Hf2B3(010) surface [Cmcm]; ML-PBEsol; surface energy per unit area 2.42 J/m2
Al2CuRh3(100) surface [P4/mmm]; ML-r2SCAN; surface energy per unit area 2.46 J/m2
CuCe2S4(011) surface [P2_1/m]; ML-r2SCAN; surface energy per unit area 0.58 J/m2
ordered Hg0.2Mg0.8Te(310) surface [I-4]; ML-r2SCAN+rVV10; surface energy per unit area 0.47 J/m2
CoSc2Hf3Dy2N(10-10) surface [P-3m1]; ML-r2SCAN; surface energy per unit area 1.38 J/m2
Y6Ga2N [Fm-3m], (110) surface; ML-r2SCAN; surface energy per unit area 1.16 J/m2
AuK2As(100) surface [Cmcm]; ML-r2SCAN; surface energy per unit area 0.28 J/m2
K6O5PCl(110) surface [F-43m]; ML-r2SCAN; surface energy per unit area 0.29 J/m2
SnLa3LiS7(11-20) surface [P6_3]; ML-r2SCAN+rVV10; surface energy per unit area 0.88 J/m2
ZrAu2 [Cmcm], (010) surface; ML-r2SCAN+rVV10; surface energy per unit area 1.79 J/m2
ordered PdTe1.5Se0.5(0001) surface [P6_3/mmc]; ML-r2SCAN+rVV10; surface energy per unit area 0.35 J/m2
Zr15O8(10-10) surface [P31m]; ML-r2SCAN; surface energy per unit area 1.78 J/m2
Pt4Ni7Co(001) surface [P-1]; ML-r2SCAN; surface energy per unit area 1.93 J/m2
Mg4GeS5(01-15) surface [R-3m]; ML-r2SCAN+rVV10; surface energy per unit area 0.62 J/m2
ordered Ti0.5Hf1.5Se3(001) surface [C2/m]; ML-r2SCAN; surface energy per unit area 0.49 J/m2
Bi7Zn8CoSc8(100) surface [F-43m]; ML-r2SCAN; surface energy per unit area 0.93 J/m2